Surrogate-model predictions for real and hypothetical materials (not calculations)

V2S in C2/m, No. 12, (201) surface / ML-r²SCAN / work function 3.73 eV
S4Mg2Bi5 in P2/m, No. 10, (10-1) surface / ML-r2SCAN+rVV10 / work function 4.12 eV
Ba3CuAg in C2/m, No. 12, (010) surface / ML-r2SCAN+rVV10 / work function 2.45 eV
CrPt in Pbcm, (210) surface / ML-r²SCAN / work function 4.70 eV
ordered Y3Ga0.25Al1.75 in Pm, No. 6, (010) surface / ML-r²SCAN / work function 3.44 eV
Hf2Mo2ScAu in Cmmm, No. 65, (010) surface / ML-r²SCAN / work function 3.95 eV
Ni2Si3 in P63/mmc, No. 194, (0001) surface / ML-r²SCAN / work function 4.56 eV
Fe3Pt in P4/mmm, No. 123, (221) surface / ML-r²SCAN / work function 4.41 eV
AcAl in Cmcm, No. 63, (131) surface / ML-r2SCAN+rVV10 / work function 3.05 eV
TaFe3B2 in P6/mmm, No. 191, (30-31) surface / ML-r²SCAN / work function 4.44 eV
YSiS in P31m, No. 157, (2-1-11) surface / ML-r²SCAN / work function 3.79 eV
NiPt5Ag2 in I4/mmm, (001) surface / ML-r²SCAN / work function 4.47 eV